A fitted model's guesses for materials that may not exist (not calculations).

Calculations on non-crystalline GeSiTeSe (atomic ratio Ge:Si:Te:Se = 10:14:49:27) with ML-r2SCAN meta-GGA (remark: a learned potential made the glass) yield an ε(0) of 13.9.
With ML-r2SCAN meta-GGA, we obtain for non-crystalline Al–Si–Ca–O–N (33.6 at.% Al, 3.6 at.% Si, 3.2 at.% Ca, 56.5 at.% O and 3 at.% N) (remark: a learned potential made the glass) an ε(0) of 8.6.
With ML-r2SCAN meta-GGA, we obtain for amorphous Si81N19 oxynitride with 19% N (remark: a learned potential made the glass) an ε(0) of 5.27.
With ML-r2SCAN meta-GGA, we obtain for non-crystalline In23.5Al14.6Zn2.4O59.5 (remark: a learned potential made the glass) an ε(0) of 13.2.
With ML-r2SCAN meta-GGA, we obtain for non-crystalline SeH (atomic ratio Se:H = 68:32, density 1.720 g/cm³) (remark: a learned potential made the glass) an ε(0) of 7.7.
With ML-r2SCAN meta-GGA, we obtain for amorphous Sn82P18 oxide (remark: a learned potential made the glass) an ε(0) of 12.6.
With ML-r2SCAN meta-GGA, we obtain for non-crystalline SnAsTe (atomic ratio Sn:As:Te = 64:19:17) (remark: a learned potential made the glass) an ε(0) of 34.3.
Calculations on non-crystalline In15.7Sn12.7Mg4.5Ge4.5O62.5 with ML-r2SCAN meta-GGA (remark: a learned potential made the glass) yield an ε(0) of 14.3.
With ML-r2SCAN meta-GGA, we obtain for amorphous Fe68Ta32 at 2.188 g/cm³ (remark: a learned potential made the glass) an ε(0) of 16.0.
Calculations on amorphous Sb17Si12Ge17Te54 with ML-r2SCAN meta-GGA (remark: a learned potential made the glass) yield an ε(0) of 25.0.
With ML-r2SCAN meta-GGA, we obtain for amorphous Bi79Cr18Zr3 oxynitride with 19% N (remark: a learned potential made the glass) an ε(0) of 25.3.
Calculations on amorphous Co54Mg46 oxynitride with 26% N with ML-r2SCAN meta-GGA (remark: a learned potential made the glass) yield an ε(0) of 13.0.